orthorhombic Al5Tc6Cr (010) surface in Cmmm by ML-DFT (r2SCAN) => work function φ 4.7 eV
orthorhombic Ag2Si2O5 in Pbcn by ML-DFT (r2SCAN) => shear modulus G 20 GPa